Machine-learning estimates, not calculations

At the ML-predicted r2SCAN+rVV10 level, P21/m V2O5(001) on Pnma TcP3(100) shows a work of separation of 0.8 J/m².